Machine-learning estimates, not calculations

{"compound": "polar orthorhombic HfO2", "system": "complex of a Ba_Hf substitution and substitutional sodium on the hafnium sublattice", "method": "ML-predicted HSE06", "binding energy associated with Ba_Hf(-2) + Na_Hf(-1) → Ba_Hf–Na_Hf(-3) [eV]": 0.94}
{"compound": "4H-SiC", "system": "I substituting for Si next to one O atom in place of a host C atom", "method": "surrogate HSE06", "association energy for I_Si(+1) + O_C(+1) → I_Si–O_C(+2) [eV]": 1.78}